tetragonal SrNi2Ga2 in P4/nmm by ML-r²SCAN → least unscreened plasma energy over polarisations 3.22 eV
tetragonal Sr3Mg15Zr4Ti8 in P4/mmm by ML-r²SCAN → least unscreened plasma energy over polarisations 1.02 eV
Hf6Mg4Sc2Ti3Ag6 in Cmmm by ML-r²SCAN → least unscreened plasma energy over polarisations 1.93 eV
tetragonal PrCu2Sb2 in I4/mmm by ML-r²SCAN → least unscreened plasma energy over polarisations 3.25 eV
tetragonal Pd5CdAs in P4/mmm by ML-r²SCAN → least unscreened plasma energy over polarisations 4.67 eV
orthorhombic ZrIr4Zn2Sb in Ama2 by ML-r²SCAN → least unscreened plasma energy over polarisations 3.04 eV
tetragonal Ba5SrMgSb2As2 in P4/mmm by ML-r2SCAN+rVV10 → least unscreened plasma energy over polarisations 0.85 eV
tetragonal CaTlInB2Pd7 in P4/mmm by ML-r²SCAN → least unscreened plasma energy over polarisations 3.46 eV
orthorhombic BaMnMg3 in Imma by ML-r²SCAN → least unscreened plasma energy over polarisations 2.10 eV
monoclinic Ca2Cu3Al in Cm by ML-r²SCAN → least unscreened plasma energy over polarisations 3.06 eV
monoclinic Y6GeSe5 in C2/m by ML-r²SCAN → least unscreened plasma energy over polarisations 4.34 eV
hexagonal La4Au9Ga13 in P-6m2 by ML-r²SCAN → least unscreened plasma energy over polarisations 2.56 eV
TiW4C5 in R-3m by ML-r²SCAN → least unscreened plasma energy over polarisations 3.52 eV
La6SbS5 in C2/m by ML-r2SCAN+rVV10 → least unscreened plasma energy over polarisations 3.56 eV
trigonal Na3S in P-31m by ML-r²SCAN → least unscreened plasma energy over polarisations 0.96 eV
HfNiPd2 in P4/mmm by ML-r²SCAN → least unscreened plasma energy over polarisations 2.44 eV